Values estimated by a neural network for real and hypothetical materials (not calculations)

When Rb3Cr(O2)4 (space group #121) is calculated with ML-r2SCAN, the hole mass is 8.5 m_e.
When C6H6OLaBr (space group P21) is calculated with ML-r2SCAN+rVV10, the hole mass is 4.6 m_e.